About these data: all values are estimated by a machine-learned model of the named method and are neither calculated nor measured. Some random noise has been added.

The segregation energy (best interface site versus semiconductor bulk, negative values favour pile-up) for the Au2Ga/Si(001) interface with Co at an interstitial site (remark: an idealized interface), according to estimated r2SCAN, is -1.37 eV.
Question: For the Nb_i defect at the Lu/Si(111) interface (remark: an idealized interface), what is the bulk-to-interface transfer energy (dopant energy at the best interface site minus that in the semiconductor) in estimated r2SCAN? Answer: -2.81 eV.
The estimated r2SCAN result for the solute segregation energy (energy with the dopant at its preferred interface site less that with it in the semiconductor) of the Bi_Si substitutional defect at the Si(001) face beneath a layer of NbCr2 (remark: an idealized interface) is -1.8 eV.
System: the Ta2B/Si(001) interface with Be on a host lattice site (remark: an idealized interface); functional: estimated r2SCAN; interface segregation energy (referenced to the dopant inside the semiconductor, negative if the best interface site attracts it): -2.23 eV.
In the case of the Sc2Pt/Si(111) interface with the Te_Si substitutional defect (remark: an idealized interface), the interfacial segregation energy from estimated r2SCAN is about -1.3 eV.
Method: estimated r2SCAN; property: interfacial segregation energy; structure: one Zn atom in place of a host Si atom at the interface that SiGe(001) forms with C49-TiSi2 (remark: an idealized interface); value: -1.1 eV.
Checked the estimated r2SCAN interfacial segregation energy (energy at the preferred interface site, taking the semiconductor interior as zero) for an extra O atom between lattice sites placed at the Sc5Si3 (Mn5Si3 type)-on-Si(111) interface (remark: an idealized interface) and got -0.98 eV.
Note on ZrC on Si(110) with substitutional Al at the interface (remark: an idealized interface): interfacial dopant segregation energy with estimated r2SCAN is -0.7 eV.
For interstitial Mo at the interface of Hf5Si3 on Ge(111) (remark: an idealized interface), the estimated r2SCAN segregation energy per atom (most stable interface position minus a position inside the semiconductor) is about -2.5 eV.
Estimated r2SCAN best-site segregation energy for La on Si(111) with a single Mn interstitial at the interface (remark: an idealized interface): about -1.8 eV.
The value we adopt for the estimated r2SCAN segregation energy (best interface site versus semiconductor bulk, negative values favour pile-up) of the B-on-Ge substitution at the CuSe2/Ge(111) interface (remark: an idealized interface) is -0.8 eV.
